Calculated results with some random noise added

## monoclinic HfO2, nearest-neighbor pair of a Li_i interstitial and La at a Hf site
approximate HSE06 results
remark: some electrons of La_Hf–Li_i(-1) may be the host's own
binding energy (positive if they attract) (La_Hf(-1) + Li_i(0) → La_Hf–Li_i(-1)): 0.52 eV

## 4H-SiC, B on Si's site next to Be on Si's site
approximate HSE06 results
binding energy (positive if they attract) (B_Si(0) + Be_Si(0) → B_Si–Be_Si(0)): 0.79 eV